These calculated values have been blurred a little, so none is exact.

What does approximate PBE0 give for the acceptor level (0/-) above Ev of a C–Hf defect pair (C_Si–Hf_Si) in β-silicon nitride? 3.8 eV.
For the double donor level (2+/+) above Ev for the N self-interstitial in wurtzite aluminum nitride (P6_3mc, no. 186), the approximate PBE0 value is 1.1 eV.
Approximate PBE0 predicts the donor level (+/0) above Ev for an O–N defect pair (O_N–N_i) in wurtzite aluminum nitride (remark: the host may rearrange around O_N–N_i(+1)) to be about 2.41 eV.
According to approximate PBE0, the acceptor level (0/-) above Ev for a Hf–O defect pair (Hf_Si–O_i) in quartz (silica) (P3_221, no. 154) equals about 4.0 eV.
